monolayer ZrS3 on Rh(111) by ML-r2SCAN+rVV10 → unrelaxed work of adhesion 2.56 J/m2
NbFeSb in F4̄3m by ML-r²SCAN → direction-averaged coefficient of linear thermal expansion (CLTE) at room temperature 6.5 ×10⁻⁶ K⁻¹
(120)-oriented Pd₅Pt₂Al surface in Pbam by ML-RPBE → ΔE_H (RPBE) -0.45 eV
VCoSi/6H-SiC (0001) stack by ML-r2SCAN with HSE06 band edges (remark: this method failed a lab check) → electron injection barrier 0.93 eV
amorphous 66.7Y₂O₃–33.3ZrO₂ (mol%) by ML-r2SCAN+rVV10 (remark: a learned potential made the glass) → mass density 5.19 g cm⁻³
NiZnGa in I4/mmm, (001) surface by ML-r2SCAN+rVV10 → surface energy σ 1.32 J/m2
a-Sb₂₇As₂₂S₅₁ by ML-r2SCAN+D3 (remark: a learned potential made the glass) → energy of formation -0.12 eV/atom
Sc4Ge3Se12 in R3c, (11-20) surface, from the bulk band edges by ML-r²SCAN → IP 6.18 eV
CaSc₂HfO₆ in R3 by ML-r²SCAN (remark: without LO-TO splitting) → highest optical phonon frequency at Γ 674 cm-1
(102)-oriented In₂BrCl₂ surface in P4/mmm by ML-r2SCAN+rVV10 → surface energy σ 0.16 J/m2
Ta₃W gate on ZrO₂ by ML-r²SCAN (remark: a learned potential made the glass) → unrelaxed W_sep 3.71 J/m2
amorphous Si78P22 oxynitride with 16% N by ML-r2SCAN+rVV10 (remark: a learned potential made the glass) → E-modulus 83 GPa
In₀.₂₅Al₀.₅₆₂₅Ga₀.₁₈₇₅As/GaSb₀.₃₁₂₅As₀.₆₈₇₅ heterostructure, (110) orientation, at the in-plane lattice constant of Ge by ML-HSE06 + SOC (remark: this method failed a lab check) → CBM of GaAs₀.₆₈₇₅Sb₀.₃₁₂₅ relative to In₀.₂₅Al₀.₅₆₂₅Ga₀.₁₈₇₅As -0.10 eV
NiGe (001)/CaMoO₄ (001) interface by ML-r2SCAN+rVV10 with HSE06 band edges (remark: this method failed a lab check) → electron injection barrier 0.45 eV
(101)-oriented AgHgVO₄ surface in P2₁/c by ML-r²SCAN → surface energy σ 0.40 J/m2
amorphous Ti78Ni13Ba9 oxide by ML-r2SCAN with HSE06's shift (remark: a learned potential made the glass; this method failed a lab check) → predicted optical gap E_opt from Tauc extrapolation 4.04 eV